Estimated by a model fitted to DFT

| Formula | Space group | System | Method | Neutral complex dissociation energy [eV] |
|---|---|---|---|---|
| monoclinic HfO2 | P21/c | B replacing a Hf atom next to a S_O substitution | ML-predicted HSE06 | 3.03 |